Surrogate-model predictions

We ran estimated HSE on Mo_{Ga}–O_{i} in monoclinic gallium sesquioxide and found that its binding energy (positive if they attract) (Mo_Ga(+2) + O_i(0) → Mo_Ga–O_i(+2)) is 0.27 eV.

We ran ML-predicted HSE on As on N's site next to Hf on Ga's site in wurtzite GaN [P63mc] and found that its binding energy (positive if they attract) (between neutral defects) is -0.17 eV.

When C_{O}–Si_{i} in α-quartz silicon(IV) oxide is calculated with ML-predicted HSE, the binding energy (positive if they attract) (Fermi level at mid-gap) is 4.97 eV.

When As on O's site next to Cd on Hf's site in HfO2 [Pca21] is calculated with ML-predicted HSE, the binding energy (positive if they attract) (As_O(-1) + Cd_Hf(-2) → As_O–Cd_Hf(-3)) is -0.02 eV.

We ran surrogate HSE on Ti_{Al}–K_{i} in α-aluminum(III) oxide [R-3c] and found that its binding energy (positive if they attract) (Ti_Al(0) + K_i(+1) → Ti_Al–K_i(+1)) is 0.18 eV.

We ran ML-HSE on Hf on Ga's site next to Na on Ga's site in zinc-blende GaAs [F-43m] and found that its binding energy (positive if they attract) (Hf_Ga(+1) + Na_Ga(-2) → Hf_Ga–Na_Ga(-1)) is 0.62 eV.

We ran estimated HSE on Sn_{Zn}–C_{i} in wurtzite zinc monoxide [P6_3mc] and found that its binding energy (positive if they attract) (Sn_Zn(+2) + C_i(0) → Sn_Zn–C_i(+2)) is 0.25 eV.

We ran surrogate HSE on a defect pair of a substitutional silicon atom and a vanadium interstitial in carbon [Fd-3m] and found that its binding energy (positive if they attract) (Si_C(0) + vanadium_i(-1) → Si_C–vanadium_i(-1)) is 1.14 eV.

When C_{O}–Cr_{i} in monoclinic zirconium(IV) oxide [P2_1/c] is calculated with ML-HSE, the binding energy (positive if they attract) (between neutral defects) is 3.13 eV.

We ran ML-HSE on B_{Ti}–Zn_{Ti} in rutile (titanium(IV) oxide) and found that its binding energy (positive if they attract) (B_Ti(0) + Zn_Ti(0) → B_Ti–Zn_Ti(0)) is 0.79 eV.

We ran ML-estimated HSE on In on Ge's site next to Si on Ge's site in diamond-cubic Ge [Fd-3m] and found that its binding energy (positive if they attract) (In_Ge(-1) + Si_Ge(0) → In_Ge–Si_Ge(-1)) is 0 eV.

When a defect pair of an indium-for-aluminum substitution and a vanadium interstitial in w-aluminium nitride is calculated with ML-predicted HSE, the binding energy (positive if they attract) (In_Al(0) + vanadium_i(+3) → In_Al–vanadium_i(+3)) is 0.05 eV.